Surrogate-model predictions

* 4H-SiC, Ga replacing a Si atom next to a Pd atom occupying a C site: ML-HSE06 (remark: shallow levels aren't counted) 0/-1 thermodynamic level (from VBM) 2.01 eV
* monoclinic ZrO2, V_O-Fe_i pair: ML-predicted HSE06 (remark: shallow levels aren't counted) location of ε(+1/0) above the valence band edge 4.01 eV
* α-Al2O3, phosphorus at an aluminum site paired with selenium replacing an oxygen atom: ML-HSE06 (remark: shallow levels aren't counted) transition level above valence band (-2/-4) 7.39 eV
* quartz-type GeO2, C_i with charge +4: surrogate HSE06 diffusion barrier 1.36 eV
* SiO2 (space group P3221), F interstitial in charge state +1, α-quartz: surrogate r2SCAN migration barrier 1.18 eV
* Si-I, Ag at a Si site paired with a Sn_Si substitution: ML-estimated HSE06 binding energy (attraction positive) for Ag_Si(0) + Sn_Si(0) → Ag_Si–Sn_Si(0) 0.29 eV
* zinc-blende AlAs, nearest-neighbor pair of a missing aluminum atom and phosphorus on the arsenic site: ML-estimated HSE06 binding energy (attraction positive) for P_As(0) + v_Al(-2) → P_As–v_Al(-2) 0.31 eV
* wurtzite BeO, S on O's site next to Si on Be's site: ML-predicted HSE06 pair binding energy at total charge -2 1.58 eV
* zinc-blende GaP, diffusing N interstitials in charge state -1: estimated HSE06 migration barrier 1.58 eV
* hexagonal La2O3, complex of a Cd_La substitution and a vacant O site: ML-predicted HSE06 binding energy of the -1 complex 0.69 eV
* monoclinic HfO2 (space group P21/c), complex of an In_Hf substitution and an O_i interstitial: surrogate HSE06 fixed-charge binding energy for In_Hf(-1) + O_i(-2) → In_Hf–O_i(-3) -0.25 eV
* β-Si3N4, one Zn atom in place of a host Si atom in the first coordination shell of one Al atom in place of a host Si atom: ML-predicted HSE06 binding energy of the neutral pair 0.38 eV
* zinc-blende CdTe, Fe on Cd's site next to P on Te's site: estimated HSE06 defect-pair binding energy for Fe_Cd(+1) + P_Te(-1) → Fe_Cd–P_Te(0) 0.47 eV
* GaN (space group P63mc), interstitial H diffusion, wurtzite, charge -1: ML-predicted HSE06 hopping barrier for long-range diffusion 1.7 eV
* rock-salt MgO, vacancy of Mg next to interstitial Cr: ML-predicted HSE06 binding energy with the Fermi level at the conduction band's bottom 0.95 eV
* HfZrO4 (space group Pc), complex of an extra O atom between lattice sites and a single Zr vacancy at nearest-neighbour separation, an ordered alloy: ML-estimated HSE06 (remark: shallow levels aren't counted) transition level above valence band (0/-2) 1.8 eV